Rough figures, taken from calculations and perturbed at random

β-Si3N4, Au on interstitial sites, q = +1
functional: approximate r2SCAN
migration energy (along [0 0 1]): 0.44 eV

wurtzite AlN, Sn interstitial in charge state 0
functional: approximate r2SCAN
remark: r2SCAN's barrier changed by +0.33 eV from the smaller supercell to the larger, so it may not be converged in the cell's size
activation energy for migration (within the (0 0 1) plane): 1.72 eV

rhombohedral LaAlO3, +4 state of the interstitial Ge atom
functional: approximate r2SCAN
kinetic barrier to long-range diffusion (along [1 2 -1]): 1.18 eV

InGaZnO4 (space group P2/m), He(i) [0], ordered crystalline
functional: approximate HSE06
migration energy (along [0 1 0]): 1.42 eV